These calculated values have been blurred a little, so none is exact

4H-SiC, boron on the carbon site next to beryllium in place of one silicon atom by approximate HSE06 (remark: B_C–Be_Si can rearrange into a lower defect) → complex binding energy with E_F at the conduction band's bottom -1.83 eV
monoclinic HfO2, nearest-neighbor pair of substitutional zirconium on the hafnium sublattice and a F_O substitution by approximate HSE06 → binding energy when E_F lies at the conduction band's bottom 0.16 eV